# Properties predicted by machine learning for possibly hypothetical materials

KAu(ClO3)4 (space group C2) / ML-DFT (r2SCAN) / inverse volume compressibility: 13 GPa
Cr2 F12 Zn1 (space group #148) / ML-r²SCAN+rVV10 / calculated density: 3.79 g cm⁻³
actinium(III) oxide (Ac2O3) (space group #206), at 300 K / ML-DFT (r2SCAN) / median group speed of heat-conducting phonon modes: 2.08 km/s
Pd2 Si2 Sr1 (space group #129) / ML-DFT (r2SCAN) / C11: 165 GPa